Ba5CuO6 (#12), vacancy on the oxygen sublattice
functional: ML-r2SCAN with HSE06 band edges
remark: further charges may be stable
(0/+) thermodynamic transition level above the valence band edge: 2.15 eV

Tl3TaO4 (#173)
functional: ML-DFT-r2SCAN
formation energy from the elements: -1.77 eV/atom

amorphous C87Ge13 oxide
functional: ML-r2SCAN with HSE06's shift
remark: a learned potential made the glass; this method failed a lab check
predicted Tauc bandgap E_g: 6.07 eV

CuBSe2 (I-42d)
functional: ML-r2SCANh
static ε_r: 8.8